Approximate values from a learned model for known or invented materials.

With ML-r2SCAN+rVV10, we obtain for Ba₂SiSe₄ (space group Ama2) an electron effective mass m* of 0.6 m_0.